Estimates, from a fitted model

Columns: ML-estimated average volume per atom [Å³]; ML-estimated bulk modulus [GPa]; ML-estimated formation energy [eV/atom]
Ag$_{2}$KNdS$_{3}$ 23.8 45.8 -1.3
P2$_{1}$/c Zn$_{2}$SbC$_{6}$Cl$_{7}$O$_{6}$ 21.4 10.5 -0.9
Al$_{6}$Ag$_{3}$Ni$_{17}$ 12.15 162 -0.34
Ho$_{2}$Ca$_{4}$C$_{3}$O$_{13}$ 12.59 95 -3.0
Pd$_{4}$SnCu$_{2}$Ba 17.90 98 -0.49
Gd$_{2}$GaH$_{7}$C$_{5}$O$_{13}$ 10.77 44.9 -1.7
MoNa$_{2}$F$_{12}$ 13.70 18.7 -2.2
SrZn$_{2}$F$_{6}$ 13.81 69 -3.2
CsClO$_{2}$F$_{2}$ 20.3 11.4 -1.1
Cs$_{2}$SnBr$_{0.47}$Cl$_{5.53}$ 31.3 10.6 -1.8
Fe$_{2}$Al$_{2}$TiO$_{8}$ 10.54 180 -2.7
Co$_{3}$AlHoSi$_{2}$ 13.97 159 -0.66
VK$_{3}$As$_{2}$O$_{9}$ 15.85 31.1 -2.0
PrRbP$_{4}$O$_{12}$ 13.90 52 -2.8
Sc$_{4}$CoMgO$_{8}$ 11.54 180 -3.4
TbKP$_{4}$O$_{12}$ 13.49 50 -2.8
Sn$_{2}$BN$_{2}$Cl 18.75 36.2 -0.58
PdLa$_{2}$ 29.2 46.7 -0.58
V$_{3}$Ho$_{3}$Na$_{4}$ClO$_{10}$ 13.42 100 -2.9
AgBaC$_{2}$N$_{3}$O$_{5}$ 13.87 32.7 -0.9
K4Bi2N3O9F7 15.28 27.8 -1.5
Ti$_{0.9}$V$_{0.1}$ 17.20 105 -0.01
Ca$_{0.8}$Mg$_{2}$Sb$_{2}$Sr$_{0.2}$ 28.7 39.4 -0.8
Cu$_{3}$CdNa$_{3}$SiO$_{7}$ 12.60 80 -1.7